ML estimates for materials that may not exist (not first-principles results):

Q: What does ML-r²SCAN give for a-La₂₅.₆Ge₆Hf₆O₆₂.₄ (remark: a learned potential made the glass)?
A: The εs is 21.9.